Cu(Tl) alloy at 400 K | ML-r2SCAN | ΔG_seg at grain boundaries -0.77 eV
Be in Al at 400 K | ML-r2SCAN | ΔG_seg at grain boundaries -0.39 eV
Al(O) alloy at 650 K | ML-r2SCAN | ΔG_seg at grain boundaries -0.31 eV
Pd(Br) alloy at 700 K | ML-r2SCAN | ΔG_seg at grain boundaries -0.74 eV
Mo(Nb) alloy at 750 K | ML-r2SCAN | ΔG_seg at grain boundaries -0.11 eV
Ti(Mo) alloy at 900 K | ML-r2SCAN | ΔG_seg at grain boundaries -0.41 eV
Al(Zr) alloy at 650 K | ML-r2SCAN | ΔG_seg at grain boundaries -0.43 eV
Cu(O) alloy at 500 K | ML-r2SCAN | ΔG_seg at grain boundaries -0.87 eV
Mo(Zr) alloy at 700 K | ML-r2SCAN | ΔG_seg at grain boundaries -0.61 eV
Au(Zn) alloy at 600 K | ML-r2SCAN | ΔG_seg at grain boundaries -0.19 eV
Ir(Tc) alloy at 600 K | ML-r2SCAN | ΔG_seg at grain boundaries -0.06 eV
C in W at 900 K | ML-r2SCAN | ΔG_seg at grain boundaries -2.78 eV
Cu(Au) alloy at 800 K | ML-r2SCAN | ΔG_seg at grain boundaries -0.32 eV
Co(In) alloy at 400 K | ML-r2SCAN | ΔG_seg at grain boundaries -0.68 eV
Mn in Mo at 650 K | ML-r2SCAN | ΔG_seg at grain boundaries -0.39 eV
Cu(Sn) alloy at 450 K | ML-r2SCAN | ΔG_seg at grain boundaries -0.63 eV
Ni(I) alloy at 600 K | ML-r2SCAN | ΔG_seg at grain boundaries -1.33 eV
O in Al at 800 K | ML-r2SCAN | ΔG_seg at grain boundaries -0.30 eV
Ni(Re) alloy at 550 K | ML-r2SCAN | ΔG_seg at grain boundaries -0.15 eV
Ti(P) alloy at 800 K | ML-r2SCAN | ΔG_seg at grain boundaries -0.66 eV
Ru(Mo) alloy at 800 K | ML-r2SCAN | ΔG_seg at grain boundaries -0.15 eV
O in Al at 700 K | ML-r2SCAN | ΔG_seg at grain boundaries -0.31 eV
Ti(Sr) alloy at 700 K | ML-r2SCAN | ΔG_seg at grain boundaries -0.48 eV
Ni(Re) alloy at 650 K | ML-r2SCAN | ΔG_seg at grain boundaries -0.16 eV
Ca dissolved in Co (hcp) at 800 K | ML-r2SCAN | ΔG_seg at grain boundaries -1.34 eV
O in Co at 600 K | ML-r2SCAN | ΔG_seg at grain boundaries -1.03 eV
Al(Ru) alloy at 650 K | ML-r2SCAN | ΔG_seg at grain boundaries -0.48 eV
Au(O) alloy at 850 K | ML-r2SCAN | ΔG_seg at grain boundaries -0.34 eV
Li in Ag at 850 K | ML-r2SCAN | ΔG_seg at grain boundaries -0.08 eV
Al(Ir) alloy at 450 K | ML-r2SCAN | ΔG_seg at grain boundaries -0.63 eV
Pt(Te) alloy at 550 K | ML-r2SCAN | ΔG_seg at grain boundaries -0.77 eV
Ag(Mg) alloy at 900 K | ML-r2SCAN | ΔG_seg at grain boundaries -0.13 eV